Task: estimate the ML-r2SCAN+rVV10 result for AlAsSe4 (#10) (remark: without LO-TO splitting).
Answer: highest-frequency Γ mode without LO–TO splitting 326 1/cm

Q: What does ML-r2SCAN+U give for Sr3Al2O6 (tristrontium aluminate) (#167)?
A: The predicted bandgap energy is 4.21 eV.

Task: estimate the ML-r²SCAN result for Li3Ti6PtN8 (#216).
Answer: shear modulus μ 139 GPa

Task: estimate the ML-r2SCAN with HSE06's shift result for amorphous silicon barium gallium zirconium oxide (Ba/(Si+Ba+Ga+Zr) = 0.27, Ga/(Si+Ba+Ga+Zr) = 0.11, Zr/(Si+Ba+Ga+Zr) = 0.05) (remark: a learned potential made the glass; this method failed a lab check).
Answer: predicted optical band gap (Tauc) 5.87 eV

Q: What does ML-r²SCAN give for a neutral Si vacancy in Ti2Ta2SiC3 (#194) (in the silicon-rich limit)?
A: The ΔE_f is 0.85 eV.

Task: estimate the ML-r2SCAN+rVV10 with HSE06 band edges result for tetragonal tribarium silicate (110) covered by hexagonal potassium phosphide (10-10).
Answer: valence band offset ΔE_v (positive if lower in Ba3SiO5) 2.15 eV

Task: estimate the ML-r2SCAN with HSE06 band edges result for silicon(111) contacted by TaPt3, with segregated Mg (remark: this method failed a lab check).
Answer: electron injection barrier 0.63 eV

Q: What does ML-r2SCAN+rVV10 with HSE06 band edges give for an orthorhombic Cu3Sn(001)/hexagonal indium nitride (10-10) stack (remark: this method failed a lab check)?
A: The electron injection barrier is -0.65 eV.

Task: estimate the ML-HSE result for an Y2(SiN2)3(11-20) slab (#167) (from the bulk band edges).
Answer: E_vac − E_VBM 5.21 eV

Q: What does ML-r2SCAN+rVV10 with HSE06 band edges give for monolayer antimonene on ZrN(100) (remark: this method failed a lab check)?
A: The electron injection barrier is 0.52 eV.

Q: What does ML-r²SCAN give for Na2PdF6 (#136)?
A: The predicted bandgap energy is 2.59 eV.

Task: estimate the ML-r²SCAN result for Ba4P2O (#107) (300 K).
Answer: phonon thermal conductivity of the isotopically pure crystal 0.95 W/m·K

Task: estimate the ML-r2SCAN+rVV10 result for a RuSiTe(011) slab (#14).
Answer: E_surf 1.30 J/m^2

Q: What does ML-r2SCAN+rVV10 give for the cubic magnesium silicide (110)/cubic iron monosilicide (100) interface (remark: this method failed a lab check)?
A: The interface separation energy is 2.55 J/m^2.

Q: What does ML-r²SCAN give for CaAg6Zn6 (#71)?
A: The E_f is -0.13 eV per atom.

Q: What does ML-r2SCAN+rVV10 give for amorphous Hf83Zr17 oxynitride with 41% N (remark: a learned potential made the glass)?
A: The Young modulus is 162 GPa.

Task: estimate the ML-r²SCAN result for a-SiO2/(Ta,La)O_x/a-HfO2 (Ta:La = 75:25 in the interlayer) (remark: a learned potential made the glass; this method failed a lab check; the HfO2 is largely crystalline).
Answer: threshold voltage shift -0.264 V

Q: What does ML-r²SCAN give for the (100) surface of WC (Fm-3m)?
A: The adsorption energy E_ads of H at the r2SCAN level is -0.26 eV.

Task: estimate the ML-r2SCAN+rVV10 result for the corundum-structured indium oxide (0001)–iron(110) interface (remark: this method failed a lab check).
Answer: work of interfacial separation per unit area 1.78 J/m^2

Task: estimate the ML-r²SCAN result for Zr4Co3Ni (P4/mmm).
Answer: predicted bandgap energy 0.00 eV

Task: estimate the ML-r²SCAN result for silicon(110) contacted by TaCr2.
Answer: interface energy E_int 0.74 J/m^2

Q: What does ML-HSE06, on the structure from r2SCAN+U give for Fe4Sc6O13 (#9)?
A: The optical permittivity ε_opt is 4.33.

Task: estimate the ML-r2SCAN, quasi-harmonic to first order result for La2Ga2Si3 (#12).
Answer: r2SCAN-calculated average linear thermal expansivity at T = 300 K 11.5 ×10⁻⁶ K⁻¹

Q: What does ML-r2SCAN+rVV10 with HSE06 band edges give for Br on Se's site in ZrSe2 (P-3m1) (remark: further charges may be stable)?
A: The (0/+) level relative to the valence band maximum is 0.93 eV.

Q: What does ML-r²SCAN give for a CaMg(SO4)2(20-21) slab (#164) (from the bulk band edges)?
A: The E_vac − E_VBM is 8.15 eV.

Q: What does ML-r²SCAN give for a La4Mn3AuSi4B12(0001) slab (#166)?
A: The E_surf is 1.30 J/m^2.

Task: estimate the ML-r2SCAN+rVV10 with HSE06 band edges result for the tungsten(111)/monolayer bismuth oxyiodide junction (remark: this method failed a lab check).
Answer: electron injection barrier -0.68 eV

Q: What does ML-r2SCAN+rVV10 give for the tetragonal CuAu(101)/hexagonal InGaO3(10-12) interface (remark: this method failed a lab check)?
A: The interface separation energy is 1.29 J/m^2.

Q: What does ML-HSE give for Ag2CdSnTe3S (Cm)?
A: The predicted bandgap energy is 0.70 eV.

Q: What does ML-r²SCAN give for InGaAs2(001) contacted by Y2Au?
A: The interface energy E_int is -1.66 J/m^2.

Task: estimate the ML-r2SCAN with HSE06 band edges result for NbZn3 on 3C-SiC(001) (remark: this method failed a lab check).
Answer: electron injection barrier 0.47 eV

Task: estimate the ML-r2SCAN+rVV10 with HSE06 band edges result for Cu3Au(111) on SnO2(101) (rutile structure).
Answer: electron injection barrier 0.00 eV